Estimated by a model fitted to DFT

We ran ML-predicted HSE on bromine incorporated on the nitrogen sublattice neighboring manganese incorporated on the aluminum sublattice in wurtzite AlN (P6$_3$mc, No. 186) (remark: shallow levels aren't counted) and found that its (+/0) donor level above the valence band is 4.74 eV.
We ran estimated HSE on tantalum incorporated on the hafnium sublattice neighboring an iron interstitial defect in ferroelectric orthorhombic HfO$_2$ (remark: shallow levels aren't counted) and found that its (4-/5-) transition level above the valence band is 5.64 eV.
We ran ML-HSE on a substitutional arsenic dopant neighboring a copper interstitial defect in diamond cubic Si (remark: shallow levels aren't counted) and found that its (+/0) donor level above the valence band is 0.76 eV.
When F on C's site next to Sn on C's site in 4H-SiC (P63mc) is calculated with surrogate HSE (remark: shallow levels aren't counted), the (0/-) acceptor level above the valence band is 2.84 eV.
When fluorine incorporated on the oxygen sublattice neighboring tellurium incorporated on the oxygen sublattice in β-Ga$_2$O$_3$ (C2/m, No. 12) is calculated with estimated HSE (remark: shallow levels aren't counted), the (5+/3+) transition level above the valence band is 0.6 eV.
When potassium incorporated on the silicon sublattice neighboring rhenium incorporated on the silicon sublattice in alpha-quartz SiO$_2$ (P3$_2$21, No. 154) is calculated with ML-HSE (remark: shallow levels aren't counted), the (-/2-) double acceptor level above the valence band is 3.62 eV.
We ran ML-estimated HSE on B on Al's site next to Hf on Al's site in α-Al2O3 (R-3c) (remark: shallow levels aren't counted) and found that its (+/-) transition level above the valence band is 6.28 eV.
We ran ML-estimated HSE on carbon incorporated on the oxygen sublattice neighboring a beryllium interstitial defect in baddeleyite (ZrO$_2$) (remark: shallow levels aren't counted) and found that its (0/2-) transition level above the valence band is 5.07 eV.